Within ML-r²SCAN, Co4NbHf3 (P-4m2) is found to have an interband imaginary permittivity ε″ at 2 eV of 17.6.